K0.5Na0.5Ta0.5Nb0.5O3/BiGaO3, (001) orientation, at the in-plane lattice constant of La0.5Y0.5ScO3 / an ML model of a dielectric-dependent hybrid + SOC (remark: this method failed a lab check) / conduction band offset of BiGaO3 with respect to K0.5Na0.5Ta0.5Nb0.5O3 0.6 eV
SrW2Ge2 (I4/mmm), (1 1 0) surface / ML-r2SCAN / electron work function 3.6 eV